Surrogate-model predictions

ML-predicted r2SCAN+rVV10 gives tetragonal Ti2N(110) on β-Mn-type Mo3Al2C(100) a work of separation per unit area of 4.83 J/m². ML-predicted r2SCAN+rVV10 gives orthorhombic Fe3Al2Si4(010) on orthorhombic BaMgF4(010) (remark: this method failed a lab check: work of separation) a work of separation per unit area of 0.59 J/m². ML-predicted r2SCAN+rVV10 gives rhombohedral PdCoO2(01-15) on FeSi-type PdGa(100) a work of separation per unit area of 2.46 J/m². ML-predicted r2SCAN+rVV10 gives orthorhombic AuSn4(001) on tetragonal CdGeAs2(101) (remark: this method failed a lab check: work of separation) a work of separation per unit area of 0.66 J/m². ML-predicted r2SCAN+rVV10 gives FeB-type TiB(101) on hexagonal PrBr3(10-10) (remark: this method failed a lab check: work of separation) a work of separation per unit area of 1.2 J/m². ML-predicted r2SCAN+rVV10 gives hexagonal Re(10-10) on hexagonal Ta3AlC2(0001) a work of separation per unit area of 6.01 J/m². ML-predicted r2SCAN+rVV10 predicts that P42/mnm MnO2(110) on F-43m ZnS(100) has a work of separation per unit area of 1.04 J/m². ML-predicted r2SCAN+rVV10 gives cubic YPt3(110) on TiSi2(001) (Fddd) a work of separation per unit area of 4.67 J/m². ML-predicted r2SCAN+rVV10 predicts that orthorhombic Ru4Si3(001) on pyrite CoS2(100) has a work of separation per unit area of 2.3 J/m². ML-predicted r2SCAN+rVV10 gives orthorhombic Bi2S3(100) on cubic Rb2S(110) a work of separation per unit area of 0.5 J/m². ML-predicted r2SCAN+rVV10 gives hexagonal Cr2AlC(0001) on rhombohedral B13C2(0001) a work of separation per unit area of 5.32 J/m². ML-predicted r2SCAN+rVV10 predicts that cubic YPd3(111) on NaCl-type TbAs(100) has a work of separation per unit area of 2.07 J/m². ML-predicted r2SCAN+rVV10 gives I41md NbAs(001) on Cmc21 Rb2S3(010) (remark: this method failed a lab check: work of separation) a work of separation per unit area of 3.01 J/m². ML-predicted r2SCAN+rVV10 gives tetragonal PdHg(111) on tetragonal CoPt(001) a work of separation per unit area of 3.23 J/m². ML-predicted r2SCAN+rVV10 predicts that orthorhombic Fe3Al2Si4(010) on cubic HfO2(110) (remark: this method failed a lab check: work of separation) has a work of separation per unit area of 2.56 J/m². ML-predicted r2SCAN+rVV10 predicts that P42/mnm V8N(100) on Fm-3m HfN(100) has a work of separation per unit area of 3.66 J/m². ML-predicted r2SCAN+rVV10 predicts that TiAl3-type NbGa3(112) on monoclinic HfSe3(101) (remark: this method failed a lab check: work of separation) has a work of separation per unit area of 1.09 J/m². ML-predicted r2SCAN+rVV10 gives monoclinic MoO2(10-1) on cubic Co3O4(111) (remark: this method failed a lab check: work of separation) a work of separation per unit area of 1.26 J/m². ML-predicted r2SCAN+rVV10 gives Pm-3m VRh3(110) on I-42m Cu2WS4(001) (remark: this method failed a lab check: work of separation) a work of separation per unit area of 1.87 J/m². ML-predicted r2SCAN+rVV10 predicts that rhombohedral RbIO3(11-20) on rhombohedral KDyS2(10-14) has a work of separation per unit area of 0.51 J/m². ML-predicted r2SCAN+rVV10 gives P6/mmm VB2(10-11) on P63/mmc Zr(10-11) a work of separation per unit area of 4.15 J/m². ML-predicted r2SCAN+rVV10 gives hexagonal Ru(10-11) on zircon TbVO4(100) (remark: this method failed a lab check: work of separation) a work of separation per unit area of 1.34 J/m². ML-predicted r2SCAN+rVV10 predicts that orthorhombic ScSi(111) on cubic MgAg(100) has a work of separation per unit area of 1.94 J/m². ML-predicted r2SCAN+rVV10 predicts that tetragonal CoSn2(110) on TiO2(100) (P42/mnm) (remark: this method failed a lab check: work of separation) has a work of separation per unit area of 0.51 J/m².